Surrogate-model predictions

ML-HSE06 run on monoclinic ZrO2, nearest-neighbour configuration of Cu on the Zr sublattice and one Nb atom in place of a host Zr atom (remark: shallow levels aren't counted) finished: ε(0/-1) referenced to the valence band edge = 1.75 eV
ML-estimated HSE06 run on corundum (Al2O3), W on Al's site next to interstitial Fe (remark: shallow levels aren't counted) finished: position of the -2/-3 level above the VBM = 7.85 eV
surrogate HSE06 run on wurtzite GaN, Lu_Ga-Re_Ga pair (remark: shallow levels aren't counted) finished: thermodynamic +1/0 level above the valence band = 2.5 eV
ML-predicted HSE06 run on 4H-SiC, S atom occupying a Si site paired with a H_i interstitial finished: pair binding energy for a Fermi level at the valence band's top = -0.74 eV
ML-estimated HSE06 run on monoclinic HfO2 (P21/c), Lu atom occupying a Hf site next to Re replacing a Hf atom finished: binding energy (attraction positive) for Lu_Hf(-1) + Re_Hf(+2) → Lu_Hf–Re_Hf(+1) = 0.54 eV
ML-estimated HSE06 run on bixbyite Y2O3, arsenic atom occupying an oxygen site next to substitutional zirconium on the yttrium sublattice finished: complex binding energy for total charge -1 = 0.72 eV
estimated HSE06 run on zinc-blende GaAs, nearest-neighbor pair of a cobalt atom at an interstitial site and selenium substituting for arsenic finished: binding energy for Se_As(+1) + Co_i(+1) → Se_As–Co_i(+2) = -0.38 eV
ML-HSE06 run on CaF2 (Fm-3m), nearest-neighbour pair of a single S atom replacing F and a vacant Ca site (remark: shallow levels aren't counted) finished: transition level above valence band (+2/+1) = 2.15 eV
surrogate HSE06 run on ZrSiO4, interstitial Ga atoms [+1], zircon-type finished: migration barrier = 0.23 eV
estimated hybrid DFT (HSE06) run on 2H-tungsten(IV) sulfide (P6_3/mmc), complex of a vanadium interstitial and a substitutional Ga impurity at the W site finished: binding energy (positive if they attract) (between neutral defects) = 3.66 eV
ML-estimated HSE06 run on sinoite (Si2N2O), P_N-Sc_Si complex finished: stabilization energy of the pair in P_N(-2) + Sc_Si(-1) → P_N–Sc_Si(-3) = -0.78 eV
ML-predicted HSE06 run on Ge-I, Sn_Ge-Ni_i complex finished: binding energy (Fermi level at the conduction band's bottom) = -0.03 eV